Task: estimate the ML-r2SCAN result for amorphous Ge47Se31Ga22 (remark: a learned potential made the glass).
Answer: static relative permittivity 18.2

Q: What does ML-r2SCAN give for amorphous Te68Ti18Pb14 oxide (remark: a learned potential made the glass)?
A: The static relative permittivity is 24.1.

Task: estimate the ML-r2SCAN result for amorphous Te45Ga31Sb24 (remark: a learned potential made the glass).
Answer: static relative permittivity 23.9

Task: estimate the ML-r2SCAN result for amorphous Si55Al31Ca14 oxide (remark: a learned potential made the glass).
Answer: static relative permittivity 6.07

Q: What does ML-r2SCAN give for amorphous P2O5-ZrO2-HfO2 (35.4 mol% HfO2 and 22 mol% P2O5, balance ZrO2) (remark: a learned potential made the glass)?
A: The static relative permittivity is 12.2.

Q: What does ML-r2SCAN give for amorphous Al55Pb34Ti11 oxide (remark: a learned potential made the glass)?
A: The static relative permittivity is 14.0.

Task: estimate the ML-r2SCAN result for amorphous Ta36Si33Ni31 oxide (remark: a learned potential made the glass).
Answer: static relative permittivity 9.9

Q: What does ML-r2SCAN give for amorphous SiO2-K2O-Na2O (25 mol% K2O and 6.6 mol% Na2O, balance SiO2) (remark: a learned potential made the glass)?
A: The static relative permittivity is 6.18.

Task: estimate the ML-r2SCAN result for amorphous Y0.55Zr0.45O0.71N0.68 (remark: a learned potential made the glass).
Answer: static relative permittivity 23.8

Task: estimate the ML-r2SCAN result for amorphous Si0.74Al0.26O0.77N0.74 (remark: a learned potential made the glass).
Answer: static relative permittivity 7.26

Task: estimate the ML-r2SCAN result for Bi–Ti–Si–O–N glass (25.3 at.% Bi, 9.2 at.% Ti, 3.8 at.% Si, 56.7 at.% O and 4.9 at.% N) (remark: a learned potential made the glass).
Answer: static relative permittivity 26.2

Q: What does ML-r2SCAN give for amorphous B42Si29Zr29 oxide (remark: a learned potential made the glass)?
A: The static relative permittivity is 7.47.

Task: estimate the ML-r2SCAN result for amorphous Ge73H22N5 at 2.060 g/cm³ (remark: a learned potential made the glass).
Answer: static relative permittivity 18.2

Task: estimate the ML-r2SCAN result for amorphous Ge72Ta17Hf11 oxynitride with 48% N (remark: a learned potential made the glass).
Answer: static relative permittivity 13.3

Task: estimate the ML-r2SCAN result for amorphous HfO2/B2O3-doped SnO2 (11.5 mol% HfO2 and 4.7 mol% B2O3) (remark: a learned potential made the glass).
Answer: static relative permittivity 14.5

Q: What does ML-r2SCAN give for amorphous TiO2-Bi2O3-Ta2O5 (17.2 mol% Bi2O3 and 10.2 mol% Ta2O5, balance TiO2) (remark: a learned potential made the glass)?
A: The static relative permittivity is 29.7.